# Properties predicted by machine learning for known or invented materials (not simulated directly)

* orthorhombic ErP5O14: ML-DFT-r2SCAN conduction-band effective mass 0.5 m₀
* Sc3P2S (No. 71): ML-DFT-PBEsol electrical resistivity at 300 K 13 uOhm cm
* La2AgAu3 (No. 44): ML-DFT-r2SCAN Drude plasma frequency 4.0 eV
* InGaAs (In fraction 0.875)/InAlP (In fraction 0.5625) on InP(001): ML-HSE06+SOC (remark: this method failed a lab check) Ev(In0.875Ga0.125As) - Ev(In0.5625Al0.4375P) 0.6 eV
* beryllium(0001) on rock salt-type titanium carbide (001): ML-r²SCAN+rVV10 (remark: this method failed a lab check) reversible work per unit area to separate the interface into two free surfaces 2.3 J/m2
* BaZnAs2O7 (No. 2), Vac(O) center: ML-r²SCAN with HSE06 band edges (remark: further charges may be stable) (0/1−) defect level above the top of the valence band 4.4 eV
* Cs2RbPaO4 (No. 2): ML-r²SCAN+U mh* 3 m₀
* V3CZn (No. 63): ML-DFT-r2SCAN Drude plasma frequency 2.4 eV